Estimated by a model fitted to DFT

* m-hafnium dioxide, F<sub>O</sub>–Li<sub>i</sub>: surrogate hybrid DFT (HSE06) (remark: shallow levels aren't counted) (+2/0) charge transition level above the VBM 5.02 eV